Estimates, from a fitted model

Each compound, then its ML-estimated formation enthalpy [eV atom⁻¹]
Cs4AlH7 | -0.34
ZnTe0.66O0.34 | -0.9
tristrontium dinitride | -0.70
Na3 O6 Sb1 Zn2 (C2/m) | -1.9
Cl6 Ni1 Rb2 Zn1 | -1.7
H1 Tl1 | 0.23
In3 Tc1 | -0.05
In4 Yb1 | -0.34
Ca4 O6 S1 | -2.9
Ge1 Ni2 Ti1 (Fm-3m) | -0.57
molybdenum monocarbide | -0.19
Hf1 In3 (I4/mmm) | -0.22
Ce1 F1 Te1 | -2.9
Cl1 O4 | -0.09
N6 O19 Sr4 | -1.3
CsBS2 | -1.0